Q: What does ML-PBEsol+U give for Mo5Tc2AsSe16O5 (#9)?
A: The static dielectric constant is 11.8.

Task: estimate the ML-DFT (r2SCAN) result for TiGdSbO6 (#163).
Answer: static dielectric constant 20.2

Task: estimate the ML-r2SCAN and r2SCAN+rVV10 result for Ca3GeTe8Pb4 (#227).
Answer: static dielectric constant 89

Task: estimate the ML-DFT (r2SCAN) result for Rh2Ce2O7 (#227).
Answer: static dielectric constant 22.1

Task: estimate the ML-DFT (r2SCAN) result for TaCd3ON3 (#160).
Answer: static dielectric constant 12.6

Q: What does ML-DFT (r2SCAN) give for Li2NaBO3 (#62)?
A: The static dielectric constant is 7.0.

Q: What does ML-DFT (r2SCAN) give for Ca2SmTaO6 (I-4m2)?
A: The static dielectric constant is 28.1.

Q: What does ML-r2SCAN+U give for Ta2O5 (Pmmn)?
A: The static dielectric constant is 34.0.

Q: What does ML-DFT (r2SCAN) give for Sn2BaO5 (#12)?
A: The static dielectric constant is 15.3.

Q: What does ML-DFT (r2SCAN) give for AuCu3S2 (#1)?
A: The static dielectric constant is 13.3.

Task: estimate the ML-DFT (r2SCAN) result for PbSn2Ca2BaO8 (#2).
Answer: static dielectric constant 23.2

Task: estimate the ML-DFT (r2SCAN) result for Sr4VMoO8 (C2/m).
Answer: static dielectric constant 26.8